ML-r²SCAN+U gives rhombohedral lithium manganese chromium oxide LiMn2Cr3O8 (R3m) a modulus of elasticity in shear of 67 GPa.

ML-r2SCAN predicts that hexagonal Sr-In compound SrIn2 (P6_3/mmc) has a plasma frequency ω_p of 1.59 eV.

ML-r²SCAN+U predicts that a (110) slab of cubic BaSrMnWO6 (F-43m) (from the bulk band edges) has a VBM depth below vacuum of 5.13 eV.

ML-r2SCAN predicts that a (0001) slab of trigonal Ca5As4O15 (P321) has a VBM depth below vacuum of 5.72 eV.

ML-r2SCAN predicts that orthorhombic C7H14Cl2O3 (Pmn2_1) (remark: without LO-TO splitting) has a top zone-centre optical mode of 3154 cm-1.

ML-r²SCAN+U gives Mg2MnVO4 (P2/m) a modulus of elasticity in shear of 105 GPa.

ML-r2SCAN predicts that Ba2ZnHfS5 (Cmc21) has a m_e* of 0.53 mₑ.

ML-HSE06 gives Sb vacancy in K3SbS4 (Cmc21) (remark: further charges may be stable) an ε(0/−1) − E_v of 2.15 eV.